Q: What does ML-hybrid DFT (HSE06) give for barium niobium vanadium oxide (BaNbVO₆) in P3, trigonal?
A: The electronic contribution to the dielectric constant is 4.0.